{"formula": "amorphous In43Al33Zn24 oxide", "xc": "ML-r²SCAN", "remark": "a learned potential made the glass", "ε(0)": 13}
{"formula": "Ac2O2(CN2)", "sg": "Cmce", "xc": "ML-r²SCAN", "low-frequency dielectric constant": 13}
{"formula": "Hf3Si2 contact on 3C-SiC(110)", "xc": "ML-r²SCAN", "interfacial energy γ [J m-2]": 2.1}
{"formula": "Sc2NbIr4Ge3", "sg": "P-4m2", "xc": "ML-r²SCAN", "ΔE_f [eV/atom]": -0.7}